Machine-learning estimates, not calculations

AlN, Cl–vacancy pair moving on the N sublattice, triply positive by estimated r²SCAN → migration barrier 4.57 eV
α-quartz SiO2 (P3221), C_i–F_O pair by ML-HSE06 → Eb (> 0 is attractive) for neutral defects 3.51 eV
ZrSiO4 (I41/amd), Nb on Si's site next to Sr on Si's site by estimated HSE06 (remark: shallow levels aren't counted) → (2+/3+) CTL above the VBM 0.3 eV
monoclinic HfZrO4 (Pc), Si_Hf–As_Hf pair, alloy in an ordered configuration by estimated HSE06 (remark: shallow levels aren't counted) → (3−/−) CTL above the VBM 4.76 eV
monoclinic HfO2 (P21/c), Re on Hf's site next to Ti on Hf's site by ML-predicted HSE06 (remark: shallow levels aren't counted) → (0/+) CTL above the VBM 3.52 eV
sapphire (Al2O3), Zn_Al–Li_Al pair by estimated HSE06 (remark: shallow levels aren't counted) → acceptor ionization energy (−/0) 1.17 eV
wurtzite GaN (P63mc), Ta on Ga's site next to interstitial H by ML-estimated HSE06 (remark: shallow levels aren't counted) → donor ionization energy (0/+) 0.42 eV
diamond cubic Si (Fd-3m), Pd on Si's site next to interstitial Ni by ML-HSE06 → Eb (> 0 is attractive) for Pd_Si[−] + Ni_i[0] -> (Pd_Si–Ni_i)[−] 0.53 eV
cubic Y2O3 (Ia-3), interstitial Cl next to interstitial Cu by ML-HSE06 → Eb (> 0 is attractive) for Cl_i[0] + Cu_i[+] -> (Cl_i–Cu_i)[+] 0.58 eV
Ge, Cu_i–Cl_i pair by ML-predicted HSE06 (remark: shallow levels aren't counted) → (+/2+) CTL above the VBM 0.35 eV
4H-SiC, Be_i–Pt_C pair by estimated HSE06 (remark: shallow levels aren't counted) → acceptor ionization energy (−/0) 2.79 eV
rutile GeO2, Fe_i diffusion, singly positive by ML-estimated r²SCAN → migration barrier 0.43 eV
monoclinic ZrO2 (P21/c), Si_Zr–Cu_Zr pair by ML-estimated HSE06 → Eb (> 0 is attractive) for Cu_Zr[+] + Si_Zr[+] -> (Cu_Zr–Si_Zr)[2+] 0.68 eV
zircon-type HfSiO4, Br_i diffusion, triply positive by ML-estimated r²SCAN → migration barrier 1.04 eV
hexagonal La2O3 (P-3m1), Zr_La–F_O pair by estimated HSE06 → Eb (> 0 is attractive) for F_O[+] + Zr_La[+] -> (F_O–Zr_La)[2+] 0.17 eV
zinc-blende GaAs (F-43m), Nb on Ga's site next to a vacancy of Ga by surrogate HSE06 (remark: shallow levels aren't counted) → (0/+) CTL above the VBM 0.13 eV
CdTe, Zr–vacancy pair moving on the Cd sublattice, net charge 0 by surrogate HSE06 → migration barrier 1.34 eV
cubic Cu2O (Pn-3m), Cr_i–Mo_Cu pair by ML-estimated HSE06 → Eb (> 0 is attractive) for Fermi energy at the conduction band edge 0.14 eV
CaF2 (Fm-3m), Co migration by the interstitial mechanism, fluorite-type, charge +3 by ML-r²SCAN → migration barrier 2.19 eV
ZnTe, Zr_Zn–Y_Zn pair by ML-HSE06 (remark: shallow levels aren't counted) → (+/3+) CTL above the VBM 0.97 eV
zinc-blende BN, K_i–C_B pair by surrogate HSE06 (remark: shallow levels aren't counted) → (2−/0) CTL above the VBM 5.78 eV
zinc-blende SiGe, Au_Si–As_Si pair, alloy in an ordered configuration by ML-HSE06 → Eb (> 0 is attractive) for As_Si[+] + Au_Si[−] -> (As_Si–Au_Si)[0] 0.39 eV
ZnO (P63mc), Cu migration by the vacancy mechanism, wurtzite, on Zn's site, paired with a vacancy of Zn, charge -3 by ML-estimated r²SCAN → migration barrier 1.15 eV
monoclinic InGaZnO4 (P2/m), Re_Zn–Mg_In pair, alloy in an ordered configuration by estimated HSE06 (remark: shallow levels aren't counted) → (2+/3+) CTL above the VBM 1.26 eV
anatase TiO2, Ti_i–C_i pair by ML-estimated HSE06 (remark: shallow levels aren't counted) → (4+/6+) CTL above the VBM 2.81 eV
InP, F_i–La_In pair by ML-HSE06 → Eb (> 0 is attractive) for neutral defects 0.42 eV
antiferrodistortive SrTiO3, Ba_Sr–Al_Sr pair by surrogate HSE06 → Eb (> 0 is attractive) for Fermi level at the host's own trapped hole's level -0.04 eV
cubic In2O3, Ga_In–Ca_In pair by ML-predicted HSE06 (remark: shallow levels aren't counted) → (0/+) CTL above the VBM 0.42 eV
rhombohedral perovskite LaAlO3, Li_i–La_i pair by ML-predicted HSE06 → Eb (> 0 is attractive) for La_i[+] + Li_i[+] + e⁻ -> (La_i–Li_i)[+] 0.31 eV
GaP, Zn_Ga–Sc_Ga pair by surrogate HSE06 → Eb (> 0 is attractive) for Fermi energy at the valence band edge 0.02 eV
2H-MoS2 (P63/mmc), defect pair of the vanadium interstitial and the Na interstitial by ML-estimated HSE06 → Eb (> 0 is attractive) for Fermi energy at the conduction band edge 0.27 eV
wurtzite BeO (P63mc), Y_Be–Ga_O pair by ML-HSE06 → Eb (> 0 is attractive) for Ga_O[2+] + Y_Be[+] -> (Ga_O–Y_Be)[3+] 0.22 eV